Crystal; Method; Remark; Electron Schottky barrier [eV]
TiSi(001) [Pnma]/La₂O₃(110) [Ia3̄] Schottky contact; ML-r2SCAN+rVV10 with HSE06 band edges; this method failed a lab check; 1.20
MoP(0001) [P6̄m2]/InF₃(101̄4) [R3̄c] Schottky contact; ML-r2SCAN+rVV10 with HSE06 band edges; this method failed a lab check; 0.89
AuZn(100) [Pm3̄m]/ZnCl₂(110) [Pna2₁] Schottky contact; ML-r2SCAN+rVV10 with HSE06 band edges; this method failed a lab check; 1.88
CrB(010) [Cmcm]/ZrSe₃(001) [P2₁/m] Schottky contact; ML-r2SCAN+rVV10 with HSE06 band edges; this method failed a lab check; 0.03
Ti₆O(0001) [P3̄1c]/ZnSiN₂(120) [Pna2₁] Schottky contact; ML-r2SCAN+rVV10 with HSE06 band edges; this method failed a lab check; 1.94
Ni₅Ge₃(100) [C2]/BaCu₂S₂(001) [Pnma] Schottky contact; ML-r2SCAN+rVV10 with HSE06 band edges; this method failed a lab check; 1.46
HfMo₂(100) [Fd3̄m]/GaAs(110) [F4̄3m] Schottky contact; ML-r2SCAN+rVV10 with HSE06 band edges; this method failed a lab check; 0.71
Cr₂AlC(0001) [P6₃/mmc]/PbClF(001) [P4/nmm] Schottky contact; ML-r2SCAN+rVV10 with HSE06 band edges; this method failed a lab check; 0.97
YSi₂(101) [I4₁/amd]/NaCl(100) [Fm3̄m] Schottky contact; ML-r2SCAN+rVV10 with HSE06 band edges; this method failed a lab check; 1.89
Ta₂Se₃(101̄) [P2₁/m]/TiO₂(100) [P4₂/mnm] Schottky contact; ML-r2SCAN+rVV10 with HSE06 band edges; this method failed a lab check; 0.50
Au(100) [Fm3̄m]/CdCl₂(0001) [R3̄m] Schottky contact; ML-r2SCAN+rVV10 with HSE06 band edges; this method failed a lab check; 0.67
Fm-3m CoSi2(110) on C2/m Ga4GeO8(20-1); ML-r2SCAN+rVV10 with HSE06 band edges; this method failed a lab check; 0.13
Ag₃Sn(100) [Pmmn]/NaYS₂(101̄4) [R3̄m] Schottky contact; ML-r2SCAN+rVV10 with HSE06 band edges; this method failed a lab check; 1.02
PrHg(100) [Pm3̄m]/InGaSb₂(112) [P4̄m2] [zincblende (110)] Schottky contact; ML-r2SCAN+rVV10 with HSE06 band edges; "this method failed a lab check; 4f levels left out"; -0.04
ThN(100) [Fm3̄m]/Ba₃MgNb₂O₉(0001) [P3̄m1] Schottky contact; ML-r2SCAN+rVV10 with HSE06 band edges; this method failed a lab check; 0.14
Mo₂GaC(0001) [P6₃/mmc]/SrMg₂Sb₂(0001) [P3̄m1] Schottky contact; ML-r2SCAN+rVV10 with HSE06 band edges; this method failed a lab check; 0.13
P63/mmc Ti2InN(0001) on F-43m LiZnP(110); ML-r2SCAN+rVV10 with HSE06 band edges; this method failed a lab check; 0.49
Pd(111) [Fm3̄m]/LaYO₃(110) [Pnma] Schottky contact; ML-r2SCAN+rVV10 with HSE06 band edges; this method failed a lab check; 3.88
P4/mmm MnPt(001) on C2/m In2Si2O7(010); ML-r2SCAN+rVV10 with HSE06 band edges; this method failed a lab check; 0.81
P63/mmc Mo2GaC(0001) on Pnma GdAlO3(001); ML-r2SCAN+rVV10 with HSE06 band edges; "this method failed a lab check; 4f levels left out"; 2.93
NiAs(101̄0) [P6₃/mmc]/InGaSb₂(112) [P4̄m2] [zincblende (110)] Schottky contact; ML-r2SCAN+rVV10 with HSE06 band edges; this method failed a lab check; 0.05
Co(100) [Fm3̄m]/Ge(100) [Fd3̄m] Schottky contact; ML-r2SCAN+rVV10 with HSE06 band edges; this method failed a lab check; 0.67
Cs(110) [Im3̄m]/RbCl(100) [Fm3̄m] Schottky contact, coincidence cell 2; ML-r2SCAN+rVV10 with HSE06 band edges; this method failed a lab check; 0.61
Fm-3m YSb(100) on F-43m CdTe(111)B; ML-r2SCAN+rVV10 with HSE06 band edges; this method failed a lab check; 0.61